Machine-learning estimates

When orthorhombic MgO5Sn2 (Pbam) is calculated with ML-HSE06, the formation energy per atom is -1.8 eV atom⁻¹.